# A fitted model's guesses for possibly hypothetical materials (not first-principles results)

ML-HSE06 hybrid DFT gives a Sc_Sr center in tetragonal double perovskite Sr₂GaSbO₆ (remark: further charges may be stable) a transition level above valence band (+1/0) of 3.2 eV.

ML-r2SCAN+rVV10 with HSE06 band edges gives a Se_Sb center in CdInSbSe in No. 160 (remark: further charges may be stable) a transition level above valence band (+1/0) of 0.5 eV.

ML-HSE06 hybrid DFT gives a Sb_Al center in ordered AlSb₀.₂₅As₀.₇₅ in No. 215 (remark: further charges may be stable) a transition level above valence band (+1/0) of 1.1 eV.

ML-HSE06 hybrid DFT gives an Al_Mg center in trirutile MgTa₂O₆ (remark: further charges may be stable) a transition level above valence band (+1/0) of 3.9 eV.